Approximate values: calculated results with some random noise added.

[approximate PBE0] The pair binding energy (positive = bound) for (La_Zr-V_O)^+ from La_Zr^- + V_O^2+ for the vacancy–La complex (V_O–La_Zr) in HfZrO4 (Pc, monoclinic, ordered alloy phase) is 1.19 eV.
Based on approximate DFT-r2SCAN, the pair binding energy (positive = bound) for (Pt_Si-Te_Si)^0 from Pt_Si^- + Te_Si^+ for the Te–Pt complex (Te_Si–Pt_Si) in diamond cubic Si is estimated at 1.39 eV.
The pair binding energy (positive = bound) for (N_O-Si_Y)^+ from N_O^0 + Si_Y^+ for the Si–N complex (Si_Y–N_O) in cubic Y2O3, according to approximate DFT-r2SCAN, is about 0.9 eV.
Approximate PBE0 predicts the pair binding energy (positive = bound) for (Ti_Hf-H_i)^0 from Ti_Hf^- + H_i^+ for the H–Ti complex (H_i–Ti_Hf) in hafnon (HfSiO4) to be about 0.9 eV.
We report the approximate DFT-HSE06 pair binding energy (positive = bound) for Fermi level at the host's own trapped hole's level for Ta on Hf's site next to Y on Zr's site in HfZrO4 (Pc, an ordered alloy) (remark: the host may rearrange around Y_Zr(+1)) as about 0.08 eV.
For a system consisting of the H–Ge complex (H_i–Ge_Si) in β-Si3N4, the approximate DFT-r2SCAN pair binding energy (positive = bound) for (Ge_Si-H_i)^- from Ge_Si^0 + H_i^- is about 0.63 eV.
Applied to the N–As complex (N_i–As_Si) in Si-I, approximate DFT-HSE06 gives the pair binding energy (positive = bound) for (As_Si-N_i)^2+ from As_Si^+ + N_i^+ as about -0.03 eV.
Based on approximate DFT-r2SCAN, the pair binding energy (positive = bound) for (V_Ca-F_i)^- from V_Ca^- + F_i^0 for the F–vacancy complex (F_i–V_Ca) in fluorite CaF2 is estimated at about 1.17 eV.
The approximate DFT-HSE06 pair binding energy (positive = bound) for Fermi energy at mid-gap for the Te–C complex (Te_Si–C_Si) in diamond cubic Si is 0.3 eV.
In the case of La on Hf's site next to Sr on Hf's site in monoclinic HfO2 (P21/c), the pair binding energy (positive = bound) for Fermi energy at the conduction band edge from approximate DFT-HSE06 is about -0.28 eV.
For the Si–S complex (Si_C–S_C) in cubic diamond (C), approximate DFT-r2SCAN gives the pair binding energy (positive = bound) for (S_C-Si_C)^+ from S_C^+ + Si_C^0 as about -0.63 eV.
